Estimates for ideal, clean interfaces

Within ML-estimated r2SCAN+rVV10, SrMg(110) (Pm-3m) on top of Nb3Pt(110) (Pm-3n) is found to have a W_sep of 2.82 J/m^2.

Within ML-estimated r2SCAN+rVV10, PbTe(110) (Fm-3m) on top of Ca3SnO(110) (Pm-3m) is found to have a W_sep of 1.24 J/m^2.